formula	space group	system	theory	remark	result
Ta₄Ti₄Fe₄IrRu₃	F4̄3m, No. 216	-	ML-DFT (r2SCAN)	-	formation enthalpy -0.44 eV per atom
Si₃N₄ (101̄0) [P6₃/m] on top of Bi₄Se₃ (0001) [R3̄m]	-	-	ML-r²SCAN+rVV10	this method failed a lab check	work of separation (WoS) 0.91 J/m²
BaRh₄O₈	R3̄m, No. 166	-	ML-DFT (r2SCAN)	without LO-TO splitting	highest optical phonon frequency at Γ 591 cm⁻¹
HfSi/CdSe (0001̄) Schottky junction	-	-	ML-DFT (r2SCAN)	-	interface energy 0.14 J/m²
Ba₂SrCaSb₂O	Immm, No. 71	-	ML-r²SCAN+rVV10	without LO-TO splitting	highest optical phonon frequency at Γ 306 cm⁻¹
CsMnScF₆	P312, No. 149	-	ML-hybrid DFT (HSE06)	-	predicted Eg 5.43 eV
solid solution of hydrogen in nickel at a temperature of 500 K	-	-	ML-DFT (r2SCAN)	-	ΔG_seg (bulk → GB) -0.29 eV
HfN (100)–single-layer h-BN interface	-	-	ML-r²SCAN+rVV10	-	rigid work of separation 0.54 J/m²
monoclinic sodium hexafluoroscandate(001) slab	-	from the bulk band edges	ML-DFT (r2SCAN)	-	E_vac − E_VBM 8.13 eV
carborundum	P6₃mc, No. 186	Hᵢ center	an ML model of the study of a defect (r²SCAN, against HSE06's band edges)	further charges may be stable	defect formation energy at mid-gap under the most favorable growth conditions 3.01 eV
Al₀.₂₅In₀.₇₅As/GaSb₀.₈₁₂₅As₀.₁₈₇₅ heterostructure, coherently strained to (001)-oriented InAs	-	-	ML-HSE06+SOC	this method failed a lab check	CBO (GaAs₀.₁₈₇₅Sb₀.₈₁₂₅ relative to In₀.₇₅Al₀.₂₅As) 0.36 eV
Eu₃Zn₆HgSbAs₇	Cmm2, No. 35	-	ML-r²SCAN+rVV10	-	formation enthalpy -0.63 eV per atom